Surrogate-model predictions

Formula & Functional & Remark & Result \\
\hline
Ca₂Ga₂O₅(010)/NaF(100) & ML-predicted r²SCAN+rVV10 & - & interface separation energy 0.5 J m-2 \\
V₃Sb(110)/Fe(110) & ML-predicted r²SCAN+rVV10 & - & interface separation energy 5.3 J m-2 \\
Ru(0001)/NaF(110) interface & ML-predicted r²SCAN+rVV10 & this method failed a lab check: a work of adhesion's change between two substrates & work of interfacial separation per unit area 0.6 J m-2 \\
ZrPtGe(100)/TiH₂(101) & ML-predicted r²SCAN+rVV10 & - & interface separation energy 2.4 J m-2 \\
P6/mmm YGa2(0001) on P-1 CaGe2O5(10-1) & ML-predicted r²SCAN+rVV10 & this method failed a lab check: work of separation & interface separation energy 3.3 J m-2 \\
MnIr(112)/Mo₂N(100) & ML-predicted r²SCAN+rVV10 & - & interface separation energy 3.6 J m-2 \\
NbIr(101)/TlAgTe(001) & ML-predicted r²SCAN+rVV10 & this method failed a lab check: work of separation & interface separation energy 1.9 J m-2 \\
W(110) on VN(001) (rock salt structure) & ML-predicted r²SCAN+rVV10 & this method has passed no lab check, and failed one on pairs that react & work of interfacial separation per unit area 2.9 J m-2 \\